## FeY2PtO8 (No. 65)
ML-r2SCAN+U results
mean phonon frequency: 338 cm-1

## TcAt4 (No. 61)
ML-r2SCAN+rVV10 results
mean phonon frequency: 88 cm-1

## Ho2ZnO4 (Pnma)
ML-r2SCAN meta-GGA results
mean phonon frequency: 305 cm-1

## Ni2NbFe (No. 225)
ML-r2SCAN meta-GGA results
mean phonon frequency: 171 cm-1

## InSb3TiSe8 (R3m)
ML-r2SCAN meta-GGA results
mean phonon frequency: 123 cm-1

## Er3MgAl3Ge2 (No. 189)
ML-r2SCAN meta-GGA results
mean phonon frequency: 176 cm-1

## LaRh5 (No. 191)
ML-r2SCAN meta-GGA results
mean phonon frequency: 135 cm-1

## YKTeSe (No. 35)
ML-r2SCAN+rVV10 results
mean phonon frequency: 116 cm-1

## SiW7N14O2 (No. 194)
ML-r2SCAN meta-GGA results
mean phonon frequency: 459 cm-1

## Sc13N2 (No. 12)
ML-r2SCAN meta-GGA results
mean phonon frequency: 213 cm-1

## Rb3Y15In4C2S26 (C2/m)
ML-r2SCAN+rVV10 results
mean phonon frequency: 202 cm-1

## Cs3Ir8O16 (P6222)
ML-r2SCAN meta-GGA results
mean phonon frequency: 350 cm-1

## ZnZrN2 (Pna21)
ML-r2SCAN meta-GGA results
mean phonon frequency: 347 cm-1

## half-Heusler GdNiBi
ML-r2SCAN meta-GGA results
mean phonon frequency: 118 cm-1

## K6AgRh3F27 (P21/c)
ML-r2SCAN meta-GGA results
mean phonon frequency: 258 cm-1

## RbH9C5ICl4 (No. 2)
ML-r2SCAN+rVV10 results
mean phonon frequency: 933 cm-1

## ThCu2 (No. 176)
ML-r2SCAN meta-GGA results
mean phonon frequency: 117 cm-1

## AgAuF4 (No. 140)
ML-r2SCAN meta-GGA results
mean phonon frequency: 229 cm-1

## Cu6GeWS8 (P63mc)
ML-r2SCAN meta-GGA results
mean phonon frequency: 214 cm-1

## AuScTe3 (No. 11)
ML-r2SCAN meta-GGA results
mean phonon frequency: 112 cm-1

## GaZrO(PO4) (No. 15)
ML-r2SCAN meta-GGA results
mean phonon frequency: 427 cm-1

## Cu3SnSbS5 (No. 82)
ML-r2SCAN meta-GGA results
mean phonon frequency: 179 cm-1

## Mn7Zn2B4F32 (No. 15)
ML-r2SCAN+U results
mean phonon frequency: 344 cm-1

## Ag6SeSCl2 (No. 1)
ML-r2SCAN meta-GGA results
mean phonon frequency: 113 cm-1

## HgSe (No. 216)
ML-r2SCAN+rVV10 results
mean phonon frequency: 99 cm-1

## Na3WO3F3 (No. 146)
ML-r2SCAN meta-GGA results
mean phonon frequency: 308 cm-1

## Rb4Mg9Ni12S23 (No. 15)
ML-r2SCAN+rVV10 results
mean phonon frequency: 221 cm-1

## CaTiWO6 (No. 102)
ML-r2SCAN meta-GGA results
mean phonon frequency: 370 cm-1

## Pt8Ge (No. 139)
ML-r2SCAN meta-GGA results
mean phonon frequency: 114 cm-1

## CdGeN2 (Pna21)
ML-r2SCAN meta-GGA results
mean phonon frequency: 382 cm-1

## Ba2Zn2As2S (No. 139)
ML-r2SCAN+rVV10 results
mean phonon frequency: 128 cm-1

## CuGe (No. 194)
ML-r2SCAN meta-GGA results
mean phonon frequency: 145 cm-1